Machine-learned estimates follow: all values approximate what the named method would give, and none is a calculation or measurement. Some random noise has been added.

Modelling the Li_i defect trapped by a vacancy with four Bi on neighbouring lattice sites in germanium (Ge) (remark: all defects neutral) with ML-predicted HSE, one finds that the stepwise interstitial binding energy is about 0.5 eV.
Modelling one Ag atom in an interstitial position added to the dopant-decorated vacancy SeV in Ge (germanium) with ML-predicted HSE, one finds that the trapping energy (energy released when the neutral cluster binds one more neutral interstitial) is 3.5 eV.
The ML-predicted HSE number for the association energy for neutral defects (> 0 is attractive) of a B substitutional neighboring a Ta substitutional in diamond cubic silicon (#227) is 1.7 eV.
Turning to a monovacancy with three Te and one Sn substituted in its first shell in Si (silicon), the ML-predicted HSE total binding energy (neutral cluster relative to all its separate neutral parts, positive if bound) amounts to 9.3 eV.
If ML-predicted HSE is used for Cl on Si's site next to interstitial Zr in diamond cubic Si (Fd-3m), the resulting association energy for neutral pair from neutral constituents (energy released on pairing) is 2.6 eV.
With exchange and correlation described by ML-predicted HSE, the Eb (neutral pair from neutral constituents, energy cost of separating the pair) for an Al–Na defect pair (Al_Ge–Na_Si) in zincblende SiGe (compositionally ordered alloy) is 1.0 eV.
Q: What is the ML-predicted HSE binding energy (positive if they attract) (between neutral defects) for the cadmium–zinc complex (Cd_Si–Znᵢ) in diamond cubic silicon? A: 2.2 eV.
For a Ga dopant on a Si site neighboring a Na dopant on a Si site in zinc blende SiGe (an ordered alloy), the ML-predicted HSE binding energy E_b (neutral pair from neutral constituents, energy cost of separating the pair) is 0.70 eV.
Q: What is the ML-predicted HSE binding energy (positive if they attract) (between neutral defects) for Bi on Ge's site next to interstitial Mn in diamond-cubic Ge (Fd-3m)? A: 0.3 eV.
Density functional theory with ML-predicted HSE puts the binding energy of the complex for neutral defects (isolated defects minus complex) for interstitial aluminum adjacent to a substitutional indium impurity in diamond-cubic Ge at 1.6 eV.
